According to ML-r2SCAN, a (001)-oriented tetragonal NaAg₉Si₂ surface (I4₁/amd) has a γ_surf of 0.85 J/m².
According to ML-r2SCAN, a (11-1)-oriented monoclinic Mg₂Ga₆SiGeP₁₀ surface (C2/c) has a γ_surf of 0.85 J/m².